Machine-learning estimates for materials that may not exist (not calculations).

Within ML-r²SCAN+rVV10 with HSE06 band edges, 1L ZrS2 on an Ir(100) electrode (remark: this method failed a lab check) is found to have an electron injection barrier of 0.7 eV.